SrSnO2 (P21/c), (001) surface, from the bulk band edges
functional: ML-r²SCAN+rVV10
ionization potential: 4.28 eV

amorphous W0.22Ge0.71S0.07
functional: ML-r²SCAN+rVV10
remark: a learned potential made the glass
density ρ: 7.77 g/cm³